Neural-network predictions for known or invented materials (not first-principles results).

With ML-r2SCAN+U, we obtain for Fe3AlSb2(PO4)6 in P1 a CB1–CB2 separation within the CBM spin channel of 0.1 eV. Calculations on NpRb2Cs3C6 in C2/m with ML-r2SCAN yield a CB1–CB2 separation within the CBM spin channel of 0.1 eV. With ML-r2SCAN+rVV10, we obtain for C10H24N2MnO6 in C2 a CB1–CB2 separation within the CBM spin channel of 0.1 eV. With ML-r2SCAN+U, we obtain for CrSrO3 in Cmcm a CB1–CB2 separation within the CBM spin channel of 0.0 eV.